Surrogate-model predictions

{"formula": "Cmcm ScGe₂(021) grown on P4/nmm SnO(001)", "xc": "ML-estimated r2SCAN+rVV10", "remark": "this method failed a lab check: work of separation", "work of interfacial separation [J m-2]": 0.72}
{"formula": "Pm3̄m ScAl₃(111) grown on R3̄ NaBiO₃(0001)", "xc": "ML-estimated r2SCAN+rVV10", "remark": "this method failed a lab check: work of separation", "work of interfacial separation [J m-2]": 6.24}
{"formula": "Im3̄m W(100) grown on Fm3̄m KBr(100)", "xc": "ML-estimated r2SCAN+rVV10", "remark": "this method failed a lab check: work of separation", "work of interfacial separation [J m-2]": 0.59}
{"formula": "Pm3̄m CuAu₃(111) grown on Pm3̄m ThTe(111)", "xc": "ML-estimated r2SCAN+rVV10", "work of interfacial separation [J m-2]": 2.98}
{"formula": "Re(0001)/TiO₂(100) (rutile type) interface", "xc": "ML-estimated r2SCAN+rVV10", "remark": "this method failed a lab check: a work of adhesion's change between two substrates", "work of separation (WoS) [J m-2]": 1.37}
{"formula": "Pnnm RuSb₂(110) grown on I4/mmm Rb₂CaH₄(001)", "xc": "ML-estimated r2SCAN+rVV10", "work of interfacial separation [J m-2]": 0.47}
{"formula": "P6₂22 NbSi₂(101̄0) grown on Fd3̄m YRh₂(110)", "xc": "ML-estimated r2SCAN+rVV10", "work of interfacial separation [J m-2]": 4.49}
{"formula": "Pm3̄m ScPt(111) grown on P4̄m2 AlInAs₂(100) [zincblende (110)]", "xc": "ML-estimated r2SCAN+rVV10", "remark": "this method failed a lab check: work of separation", "work of interfacial separation [J m-2]": 1.91}
{"formula": "I4/mcm Ta₂B(001) grown on P4/nmm CaHI(001)", "xc": "ML-estimated r2SCAN+rVV10", "remark": "this method failed a lab check: work of separation", "work of interfacial separation [J m-2]": 0.41}
{"formula": "P2₁3 CoSi(100) grown on P2₁3 FeSi(100)", "xc": "ML-estimated r2SCAN+rVV10", "remark": "this method failed a lab check: work of separation", "work of interfacial separation [J m-2]": 4.1}
{"formula": "F4̄3m ZnS(111)B grown on P3̄m1 SrMg₂As₂(0001)", "xc": "ML-estimated r2SCAN+rVV10", "work of interfacial separation [J m-2]": 1.21}
{"formula": "I4/mcm Mo₅Ge₃(101) grown on Pm3̄m YPd₃(111)", "xc": "ML-estimated r2SCAN+rVV10", "work of interfacial separation [J m-2]": 3.19}